According to ML-DFT (r2SCAN), NdEr3S6 (space group No. 11) has a C66 of 37.2 GPa.
At the ML-DFT (r2SCAN) level, ScTi2TaC4 (space group No. 10) shows a C66 of 191.8 GPa.
According to ML-DFT (r2SCAN), Nb9S8 (space group No. 1) has a C66 of 69.4 GPa.
According to ML-DFT (r2SCAN), Ta12Nb6C3N13 (space group No. 38) has a C66 of 214.7 GPa.